Learned estimates of DFT results for known or invented materials (not first-principles results).

1. KH3P2O6 (#14), carbon substitutional on phosphorus (C_P): ML-r2SCAN with HSE06 band edges (remark: further charges may be stable) (0/+) CTL above the VBM 2.23 eV
2. HoCo2Si4Sn5Au (#216), (100) facet: ML-r²SCAN work function φ 4.39 eV
3. PF3·HF (#8): ML-r2SCANh predicted energy band gap 7.71 eV
4. CaCN2 (01-12) (R-3m)/CsPbF3 (110) (Pm-3m) interface, lattice match 3: ML-r2SCAN+rVV10 with HSE06 band edges valence band offset (CaCN2 relative to CsPbF3) -0.07 eV
5. AcLaO3 (#167): ML-r2SCANh static k value 35.5
6. Er5Ga3 on AlN (0001): ML-r2SCAN with HSE06 band edges (remark: this method failed a lab check; 4f levels left out) electron injection barrier 2.31 eV
7. Sc6HgSe4 (#63), (013) facet: ML-r2SCAN+rVV10 work function φ 3.29 eV
8. amorphous 53SnO2-20.5In2O3-26.5MgO (mol%): ML-r²SCAN (remark: a learned potential made the glass) total dielectric constant (electronic + ionic) 14.6
9. ZnCr8AuO23 (#2): ML-r²SCAN CBM effective mass 10.0 m₀
10. HgCoF3 (#221): ML-r2SCAN+U (remark: without LO-TO splitting) highest optical phonon frequency at Γ 382 1/cm
11. Tm (0001) (P63/mmc) on BaI2 (001) (Pnma), lattice match 3: ML-r2SCAN+rVV10 with HSE06 band edges (remark: this method failed a lab check; 4f levels left out) electron injection barrier 0.51 eV
12. Bi2Sn4S7 (C2/m), (001) surface: ML-RPBE surface energy 0.03 J m⁻²
13. a-Al0.64B0.36O0.051N0.966: ML-r2SCAN with HSE06's shift (remark: a learned potential made the glass; this method failed a lab check) predicted optical band gap E_g from the Tauc plot 4.19 eV
14. monolayer WSSe (S side down) on Pd(100): ML-r2SCAN+rVV10 with HSE06 band edges (remark: this method failed a lab check) electron injection barrier 0.91 eV
15. LaAlO3 (#167), Al_La + La_Al antisite pair, charge: 0: ML-r²SCAN total energy change on exchanging the positions of two nearby atoms 8.65 eV
16. Ni alloyed with Tl (T = 700 K): ML-r²SCAN free energy change per solute atom on segregation from the bulk to grain boundaries -0.97 eV